# Properties predicted by machine learning

Calculations on Ni<sub>2</sub>CaSiP (space group I4mm, No. 107) with ML-DFT-r2SCAN yield a stiffness matrix element C<sub>33</sub> of 197 GPa.